ML estimates (not calculations)

When tetragonal TiNb2Pt18Au3 (I4/mmm) is calculated with ML-r²SCAN, the density is 19.2 g/cm³.
When monoclinic Ca5Se2 (C2/c) is calculated with ML-r²SCAN, the density is 2.57 g/cm³.